Estimates, from a fitted model

% AuICl6: ML-estimated band gap energy = 2.32 electron volts

% CeSr2NbO6 [I4/m]: ML-estimated lattice constant a = 6.57 Å